formula	space group	system	method	remark	result
ScNiSi on top of H-terminated diamond(111)	-	-	ML-r2SCAN with HSE06 band edges	this method failed a lab check	n-SBH 4.56 eV
K2(N3)I	R-3m	(01-12) surface	ML-DFT-r2SCAN	-	surface energy σ 0.15 J/m²
ordered ZnTe<sub>0.5</sub>S<sub>0.5</sub>	No. 115	-	ML-r2SCAN+rVV10	-	shear modulus 28.8 GPa
ZrC on top of Si(111), with As segregated at the interface	-	-	ML-r2SCAN with HSE06 band edges	this method failed a lab check	n-SBH 0.29 eV
Rb3Li2NpCl9	P-3m1	-	ML-r2SCAN+rVV10	-	CBM effective mass 16.7 m₀
F in Ir at 600 K	-	-	ML-DFT-r2SCAN	-	free energy change per solute atom on segregation from the bulk to grain boundaries -1.54 eV
amorphous Ta-Al-Hf-O (cation ratio Ta:Al:Hf = 49:27:24)	-	-	ML-r2SCAN+rVV10	a learned potential made the glass	elastic modulus 114 GPa
Ba<sub>2</sub>SnO<sub>4</sub>	No. 139	point defect Gd<sub>Ba</sub>, at the allowed chemical potentials that minimize its formation energy	ML-r2SCAN with HSE06 band edges	further charges may be stable	defect formation energy at mid-gap 0.21 eV
a-SiO<sub>2</sub>/a-HfO<sub>2</sub> (oxide layer: 50% Gd + 50% La)	-	-	ML-DFT-r2SCAN	a learned potential made the glass; this method failed a lab check; the HfO2 is largely crystalline	change in threshold voltage -0.561 V
ordered Cd<sub>0.5</sub>Mg<sub>0.5</sub>Se	No. 160	magnesium interstitial migration, ion charge: 2, path: the easiest	ML-r2SCAN+rVV10 on a learned potential's paths	-	E<sub>mig</sub> 0.82 eV
RuRhAu<sub>6</sub>	No. 123	-	ML-DFT-r2SCAN	-	estimated E<sub>gap</sub> 0.00 eV
K2Ge2PaO6	C2/m	-	ML-DFT-HSE06	-	estimated E<sub>gap</sub> 3.23 eV